Estimates for ideal, clean interfaces

Fm-3m Mg2Ge(110) on Fm-3m KF(100); estimated r²SCAN+rVV10; work of separation 0.55 J/m²
Ag(001) in contact with TaN(112̄0) (ε-TaN type); estimated r²SCAN+rVV10 (remark: this method has passed no lab check, and failed one on pairs that react); work of separation 1.3 J/m²
Ta₂C(0001) [P3̄m1] grown on Rb₂PtC₂(101̄0) [P3̄m1]; estimated r²SCAN+rVV10 (remark: this method failed a lab check: work of separation); work of separation 0.56 J/m²
Cu(111) in contact with A-type sesquioxide-structured La₂O₃(0001); estimated r²SCAN+rVV10 (remark: this method failed a lab check: a work of adhesion's change between two substrates); work of separation 0.91 J/m²
WP₂(010) [Cmc2₁] grown on Mo₂N(001) [I4₁/amd]; estimated r²SCAN+rVV10; work of separation 2.24 J/m²
Ti(0001) on WSi2(001) (molybdenum disilicide structure); estimated r²SCAN+rVV10 (remark: this method has passed no lab check, and failed one on pairs that react); work of separation 4.65 J/m²
P63/mmc Nb2GaC(0001) on Fd-3m Pd13Te3(111); estimated r²SCAN+rVV10; work of separation 4.47 J/m²
Pm-3m MgAg(100) on P63/mmc Tc(10-10); estimated r²SCAN+rVV10; work of separation 2.86 J/m²
Hf₂Si(211) [I4/mcm] grown on Na(110) [Im3̄m]; estimated r²SCAN+rVV10; work of separation 1.16 J/m²
W₂B(101) [I4/mcm] grown on YGe₃(010) [Cmcm]; estimated r²SCAN+rVV10; work of separation 4.14 J/m²
SnTe(111) [Fm3̄m] grown on Ag₂BaSnS₄(010) [I222]; estimated r²SCAN+rVV10; work of separation 0.39 J/m²
Pm-3m YZn(110) on I-42d MgGeAs2(110); estimated r²SCAN+rVV10 (remark: this method failed a lab check: work of separation); work of separation 1.98 J/m²